Values estimated by a neural network for materials that may not exist

formula & symmetry & system & functional & remark & result \\
\hline
Li$_3$Se$_4$ (lithium selenide) & P$\bar{1}$, #2 & (1$\bar{1}$1) slab & ML-r2SCAN+rVV10 & - & VBM depth below vacuum 5.09 eV \\
hexagonal AlN(10$\bar{1}$0) contacted by α-V$_2$C(010) & - & - & ML-r2SCAN+rVV10 with HSE06 band edges & this method failed a lab check & n-type barrier height 2.29 eV \\